crystal & space group & theory & result \\
\hline
Cu$_4$Mg & I4/m & ML-r2SCAN, quasi-harmonic to first order & average linear CTE at room temperature (r2SCAN) 16.7 10⁻⁶/K \\
Ti$_{13}$Cr$_3$Ga$_6$Mo$_2$C$_{12}$ & P3m1 & ML-r²SCAN & direction-averaged coefficient of linear thermal expansion (CLTE) at room temperature 7.1 10⁻⁶/K \\
Ra$_2$TlBi$_3$O$_8$ & Amm2 & ML-r²SCAN & direction-averaged coefficient of linear thermal expansion (CLTE) at room temperature 12.2 10⁻⁶/K \\
KDyCdTe$_3$ & Cmcm & ML-r2SCAN+rVV10, quasi-harmonic to first order & average linear CTE at room temperature (r2SCAN) 20.6 10⁻⁶/K \\
ordered Al$_{0.8}$Ga$_{1.2}$O$_3$ & C2/m & ML-r²SCAN & direction-averaged coefficient of linear thermal expansion (CLTE) at room temperature 4.1 10⁻⁶/K \\
VZn$_2$Ni$_3$Ge$_6$ & P4$_2$/nmc & ML-r2SCAN, quasi-harmonic to first order & average linear CTE at room temperature (r2SCAN) 13.9 10⁻⁶/K \\
Sr2ThO4 & Pbam & ML-r2SCAN, quasi-harmonic to first order & average linear CTE at room temperature (r2SCAN) 10.1 10⁻⁶/K \\
CaCdO$_2$ & P4/mmm & ML-r²SCAN & direction-averaged coefficient of linear thermal expansion (CLTE) at room temperature 12.6 10⁻⁶/K \\
Lu$_3$Sc$_3$Al$_2$N$_8$ & R$\bar{3}$m & ML-r²SCAN & direction-averaged coefficient of linear thermal expansion (CLTE) at room temperature 7.4 10⁻⁶/K \\
Be$_2$Ge$_2$AsP$_3$ & C2 & ML-r²SCAN & direction-averaged coefficient of linear thermal expansion (CLTE) at room temperature 5.4 10⁻⁶/K \\
Ag$_5$B$_3$ & I4/mcm & ML-r2SCAN, quasi-harmonic to first order & average linear CTE at room temperature (r2SCAN) 17.5 10⁻⁶/K \\
WMo3N6 & P6322 & ML-r2SCAN, quasi-harmonic to first order & average linear CTE at room temperature (r2SCAN) 4.1 10⁻⁶/K \\
ScCoGe$_2$ & Cmcm & ML-r²SCAN & direction-averaged coefficient of linear thermal expansion (CLTE) at room temperature 11.4 10⁻⁶/K \\
LiMgGeSi$_2$N$_5$ & P2$_1$ & ML-r2SCAN, quasi-harmonic to first order & average linear CTE at room temperature (r2SCAN) 4.6 10⁻⁶/K \\
Al$_9$In$_4$Co$_3$Si & P4$_2$ & ML-r2SCAN, quasi-harmonic to first order & average linear CTE at room temperature (r2SCAN) 13.2 10⁻⁶/K \\
Zn3Sb2As4 & C2/c & ML-r2SCAN+rVV10, quasi-harmonic to first order & average linear CTE at room temperature (r2SCAN) 8.8 10⁻⁶/K \\
K$_2$Zn$_3$S$_4$ & Ibam & ML-r2SCAN+rVV10 & direction-averaged coefficient of linear thermal expansion (CLTE) at room temperature 20.0 10⁻⁶/K \\
Ca2Pt2Ga2B & C2/m & ML-r2SCAN, quasi-harmonic to first order & average linear CTE at room temperature (r2SCAN) 12.7 10⁻⁶/K \\
ZrSiZn & P4/nmm & ML-r2SCAN+rVV10 & direction-averaged coefficient of linear thermal expansion (CLTE) at room temperature 10.2 10⁻⁶/K \\
LaCoSi & P4/nmm & ML-r2SCAN, quasi-harmonic to first order & average linear CTE at room temperature (r2SCAN) 10.2 10⁻⁶/K \\
ScGa$_3$Rh$_2$O$_9$ & P1 & ML-r2SCAN, quasi-harmonic to first order & average linear CTE at room temperature (r2SCAN) 5.0 10⁻⁶/K \\
Zr$_3$PbW$_3$O$_8$ & P4$_2$/mnm & ML-r2SCAN+U & direction-averaged coefficient of linear thermal expansion (CLTE) at room temperature 5.0 10⁻⁶/K \\
HoBeSi & P63/mmc & ML-r2SCAN+rVV10, quasi-harmonic to first order & average linear CTE at room temperature (r2SCAN) 8.7 10⁻⁶/K \\
Zr$_3$O$_3$N$_2$ & Cm & ML-r2SCAN, quasi-harmonic to first order & average linear CTE at room temperature (r2SCAN) 4.5 10⁻⁶/K \\